Read every value below as a machine-learned estimate of what the stated method would give, not as a calculation or measurement. Some random noise has been added.

The ML-predicted HSE06 result for the defect-pair binding energy of Pd on the In sublattice and Sb at a site normally held by O in adjacent positions in the In2O3 lattice (remark: all defects neutral) is 1.0 eV.
Within ML-predicted r2SCAN, the energy of segregation (dopant at the optimal interface site minus dopant in the semiconductor) for the H interstitial at the Ge(111) face beneath a layer of Ag (fcc) (remark: an idealized interface) comes to -0.9 eV.
The dopant segregation energy (positive if the dopant prefers the semiconductor interior to every interface site) for the Pd (fcc)/Ge(001) heterointerface hosting an interstitial F atom (remark: an idealized interface), according to ML-predicted r2SCAN, is -0.9 eV.
For the relaxed adhesion energy (work per area to split the interface, minimized over which surface keeps the impurity) for Si3N4(10-10) (β-silicon nitride structure) coated with Al(111), with 9.1 atoms/nm² of S at the boundary (remark: not checked against measurements), the ML-predicted r2SCAN value is about 1.3 J/m².
This section concerns the vacancy-dopant cluster BeSn3V in silicon, whose total binding energy (fully separated minus clustered, neutral charge states throughout) in ML-predicted HSE06 is 4.2 eV.
